Machine-learning estimates, not calculations

{"formula": "SnO", "case": "interstitial Fe atom in the +2 charge state, tetragonal", "xc": "ML-estimated HSE06", "long-range migration barrier [eV]": 0.66}
{"formula": "wurtzite AlN", "case": "nearest-neighbor pair of a Ni_i interstitial and interstitial N", "xc": "ML-predicted HSE06", "remark": "shallow levels aren't counted", "transition level above valence band (+2/+1) [eV]": 1.01}
{"formula": "zinc-blende GaAs", "case": "Se on As's site next to Sn on Ga's site", "xc": "ML-HSE06", "remark": "shallow levels aren't counted", "+2/0 level, VBM-referenced [eV]": 1.03}
{"formula": "β-Ga2O3", "case": "interstitial C next to interstitial Ga", "xc": "ML-predicted HSE06", "reaction energy gain for C_i(0) + Ga_i(+1) → C_i–Ga_i(+1) [eV]": 1.23}
{"formula": "4H-SiC", "case": "nearest-neighbour configuration of the Sc-on-Si substitution and interstitial N", "xc": "ML-HSE06", "remark": "shallow levels aren't counted", "energy of the +2/+1 transition below the conduction band bottom [eV]": 3.02}
{"formula": "rutile TiO2", "case": "nearest-neighbour configuration of the Na_Ti substitutional defect and F occupying one O site", "xc": "ML-predicted HSE06", "binding energy in the neutral charge state [eV]": 3.34}
{"formula": "bixbyite In2O3", "sg": "Ia-3", "case": "Cu on In's site next to interstitial F", "xc": "estimated HSE06", "pair binding energy (Cu_In(-1) + F_i(-1) → Cu_In–F_i(-2)) [eV]": -0.09}
{"formula": "diamond cubic Si", "sg": "Fd-3m", "case": "extra, interstitial nitrogen atom beside a manganese atom at an interstitial site", "xc": "estimated HSE06", "defect-pair binding energy for Mn_i(+1) + N_i(-1) → Mn_i–N_i(0) [eV]": 2.37}
{"formula": "cubic Sc2O3", "sg": "Ia-3", "case": "vacancy left by a missing Sc atom and the Sr_Sc substitutional defect side by side", "xc": "estimated HSE06", "remark": "shallow levels aren't counted", "0/-1 charge-state transition energy above the VBM [eV]": 1.52}
{"formula": "B4 zinc oxide", "case": "vanadium at an interstitial site next to Mg substituting for Zn", "xc": "estimated HSE06", "remark": "shallow levels aren't counted", "transition level below conduction band (+3/+2) [eV]": 1.34}
{"formula": "rock-salt MgO", "case": "substitutional P on the O sublattice diffusing with a O vacancy carrying total charge -1", "xc": "estimated r2SCAN", "migration barrier [eV]": 4.91}
{"formula": "hexagonal GaN", "case": "first-neighbour pair formed by substitutional Ag on the Ga site and the P_N substitutional defect", "xc": "ML-HSE06", "binding energy with pair and constituents neutral [eV]": 1.04}
{"formula": "h-BN", "sg": "P63/mmc", "case": "Ga on N's site next to interstitial H", "xc": "ML-predicted HSE06", "charge-conserving binding energy for Ga_N(0) + H_i(+1) → Ga_N–H_i(+1) [eV]": 1.91}
{"formula": "Hf0.5Zr0.5O2 in hafnia's polar orthorhombic form, with Hf and Zr in alternate (001) planes", "case": "Al on Zr's site next to interstitial Na", "xc": "ML-predicted HSE06", "binding energy for Al_Zr(0) + Na_i(+1) → Al_Zr–Na_i(+1) [eV]": 0.57}
{"formula": "monoclinic HfO2", "sg": "P21/c", "case": "C_O-Mn_Hf complex", "xc": "ML-predicted HSE06", "fixed-charge binding energy (q = -3) [eV]": 0}
{"formula": "cubic Y2O3", "sg": "Ia-3", "case": "O_i defect adjacent to the Sc-on-Y substitution", "xc": "ML-HSE06", "binding energy in the neutral charge state [eV]": 0.21}
{"formula": "zinc-blende CdTe", "case": "C in interstitial configuration, q = +2", "xc": "ML-estimated HSE06", "kinetic barrier to long-range diffusion [eV]": 0.94}
{"formula": "alpha-quartz SiO2", "case": "S_O-Sr_Si pair", "xc": "ML-estimated HSE06", "remark": "shallow levels aren't counted", "location of ε(0/-1) above the valence band edge [eV]": 3.73}
{"formula": "InP", "sg": "F-43m", "case": "Cr in interstitial configuration in the +3 charge state, zinc-blende", "xc": "estimated r2SCAN", "activation energy for migration [eV]": 1.48}
{"formula": "α-Al2O3", "sg": "R-3c", "case": "extra Cu atom between lattice sites in the first coordination shell of substitutional In on the Al site", "xc": "ML-estimated HSE06", "charge-neutral pair binding energy [eV]": 1.08}
{"formula": "rhombohedral YOF", "case": "Re interstitial, q = +2", "xc": "ML-estimated HSE06", "hopping barrier for long-range diffusion [eV]": 1.8}
{"formula": "crystalline InGaZnO4, with Ga and Zn ordered in rows", "case": "Be_In-Zr_In complex", "xc": "ML-predicted HSE06", "remark": "shallow levels aren't counted", "+2/+1 ionization level above the VBM [eV]": 0.1}
{"formula": "C", "sg": "Fd-3m", "case": "P_C-Fe_i pair", "xc": "ML-estimated HSE06", "complex binding energy for total charge -1 [eV]": 2.44}
{"formula": "rutile SnO2", "sg": "P42/mnm", "case": "N on O's site next to interstitial Li", "xc": "ML-predicted HSE06", "binding energy with the Fermi level at mid-gap [eV]": 0.01}